Surrogate-model predictions

Formula  Case  Theory  Remark  Result
monoclinic HfO2  complex of Te at a site normally held by O and substitutional Lu on the Hf site at nearest-neighbour separation  ML-predicted HSE06  shallow levels aren't counted  ε(+3/+1) above the valence band maximum 1.56 eV
wurtzite GaN  1NN complex of Ni at an interstitial site with one Li atom in an interstitial position  estimated HSE06  shallow levels aren't counted  energy of the +2/+1 transition above the valence band top 1.31 eV